Estimates for ideal, clean interfaces

With ML-estimated r2SCAN+rVV10, we obtain for L12 CuAu3(111)/tetragonal SrNb4O6(001) a W_sep of 1.5 J/m².
Calculations on orthorhombic SrBi2Ta2O9(100)/cubic Li2Te(111) with ML-estimated r2SCAN+rVV10 yield a W_sep of 0.87 J/m².
With ML-estimated r2SCAN+rVV10, we obtain for cubic ZrIr3(111)/orthorhombic Rb2S5(001) (remark: this method failed a lab check: work of separation) a W_sep of 2.07 J/m².
Calculations on Pt3Sn(111)/MoC(10−10) (tungsten carbide structure) with ML-estimated r2SCAN+rVV10 (remark: this method has passed no lab check, and failed one on pairs that react) yield a W_sep of 3.19 J/m².